Compound	Space group	Theory	Absorptive part of the interband relative permittivity at 1.25 eV
UPd4In	F-43m	ML-r2SCAN meta-GGA	31.5